1. ZnPb2Ti3Ta2O16 in P21, No. 4: ML-hybrid DFT (HSE06) estimated least direct gap 3.20 eV
2. Gd2CdSe4 in Fd-3m, No. 227: ML-hybrid DFT (HSE06) estimated least direct gap 1.31 eV
3. Ba3ZrP3 in P21/c, No. 14: ML-hybrid DFT (HSE06) estimated least direct gap 0.64 eV
4. Ba3Y4O9 in P-1, No. 2: ML-hybrid DFT (HSE06) estimated least direct gap 4.82 eV
5. ordered CaIn0.5Ga0.5F4 in C2/m, No. 12: ML-DFT (r2SCAN) estimated least direct gap 3.81 eV
6. Th3HfO8 in P21/c, No. 14: ML-r2SCAN+U estimated least direct gap 4.79 eV
7. Sr2CdBiSb in Cmc21: ML-hybrid DFT (HSE06) estimated least direct gap 0.68 eV
8. CuMgYO4 in P21, No. 4: ML-DFT (r2SCAN) estimated least direct gap 0.82 eV
9. Fr2PdTe2 in Immm, No. 71: ML-r2SCAN+rVV10 estimated least direct gap 1.52 eV
10. Ca3As8Te3 in P-1, No. 2: ML-hybrid DFT (HSE06) estimated least direct gap 1.09 eV
11. Lu8Hf3Se18 in P3m1, No. 156: ML-hybrid DFT (HSE06) estimated least direct gap 1.88 eV
12. RbSiNH4F14 in I-4, No. 82: ML-hybrid DFT (HSE06) estimated least direct gap 6.92 eV
13. BaHgGeP2 in P21/c, No. 14: ML-r2SCAN+rVV10 estimated least direct gap 0.95 eV
14. SnTeSe3 in P212121: ML-hybrid DFT (HSE06) estimated least direct gap 1.31 eV
15. Rb2NaRhBr6 in P-3m1, No. 164: ML-hybrid DFT (HSE06) estimated least direct gap 2.90 eV
16. NiMnAl4O9 in Cc, No. 9: ML-hybrid DFT (HSE06) estimated least direct gap 2.98 eV